Estimated by a model fitted to DFT

orthorhombic Rb₂Se₃ (110) on a monoclinic Zn₂V₂O₇ (110) substrate by surrogate r2SCAN+rVV10 -> work of separation 0.6 J/m²
Pm-3m ScAl3(111) on Fm-3m Ir2P(111) by surrogate r2SCAN+rVV10 -> work of separation 3.7 J/m²